Task: estimate the ML-r2SCAN+rVV10 result for a-(ZrO₂)₀.₆₅(MgO)₀.₂₁(TiO₂)₀.₁₄ (remark: a learned potential made the glass).
Answer: mean coordination of the cations 6.10

Task: estimate the ML-r2SCAN+rVV10 result for a-(In₂O₃)₀.₃₀₃(GeO₂)₀.₄₃₇(Al₂O₃)₀.₁₀₆(SnO₂)₀.₁₅₅ (remark: a learned potential made the glass).
Answer: mean coordination of the cations 5.19

Q: What does ML-r2SCAN+rVV10 give for a-(SnO₂)₀.₆₃₄(ZnO)₀.₂₉(Ga₂O₃)₀.₀₇₅ (remark: a learned potential made the glass)?
A: The mean coordination of the cations is 5.33.

Task: estimate the ML-r2SCAN+rVV10 result for amorphous Si65Sr22Co13 oxynitride with 49% N (remark: a learned potential made the glass).
Answer: mean coordination of the cations 4.71

Task: estimate the ML-r2SCAN+rVV10 result for amorphous Hf45Al37B18 oxynitride with 11% N (remark: a learned potential made the glass).
Answer: mean coordination of the cations 5.11

Task: estimate the ML-r2SCAN+rVV10 result for amorphous Si43Bi41Cu16 oxide (remark: a learned potential made the glass).
Answer: mean coordination of the cations 4.62

Q: What does ML-r2SCAN+rVV10 give for amorphous Ni54Si32Ta14 oxynitride with 5% N (remark: a learned potential made the glass)?
A: The mean coordination of the cations is 4.59.

Task: estimate the ML-r2SCAN+rVV10 result for a-(B₂O₃)₀.₅₂₉(SiO₂)₀.₂₄₈(Na₂O)₀.₁₂₄(GeO₂)₀.₀₉₉ (remark: a learned potential made the glass).
Answer: mean coordination of the cations 3.74

Task: estimate the ML-r2SCAN+rVV10 result for a-(HfO₂)₀.₅₈(GeO₂)₀.₁₉(MgO)₀.₁₆(TeO₂)₀.₀₇ (remark: a learned potential made the glass).
Answer: mean coordination of the cations 5.65

Q: What does ML-r2SCAN+rVV10 give for a-ZrO₂–GeO₂ (87 mol% ZrO₂, 13 mol% GeO₂) (remark: a learned potential made the glass)?
A: The mean coordination of the cations is 6.29.

Q: What does ML-r2SCAN+rVV10 give for a-(Bi₂O₃)₀.₆₆₇(TiO₂)₀.₃₃₃ (remark: a learned potential made the glass)?
A: The mean coordination of the cations is 5.24.

Q: What does ML-r2SCAN+rVV10 give for amorphous Ge61Si29Ti10 oxide (remark: a learned potential made the glass)?
A: The mean coordination of the cations is 4.04.